Estimated by a model fitted to DFT

ML-r2SCAN+rVV10 gives P63/mmc Ta2GaC(0001) on Pm-3m YbPd(111) a work of separation of 3.8 J/m².